Approximate values from a learned model for possibly hypothetical materials (not simulated directly).

1. β-Al₀.₇₅In₀.₅Ga₀.₇₅O₃–β-AlGaO₃ heterointerface (substrate: β-Al₀.₅In₀.₂₅Ga₁.₂₅O₃(010)): an ML model of a dielectric-dependent hybrid + SOC (remark: this method failed a lab check) barrier height for holes going from β-Al₀.₇₅In₀.₅Ga₀.₇₅O₃ to β-AlGaO₃ 0.05 eV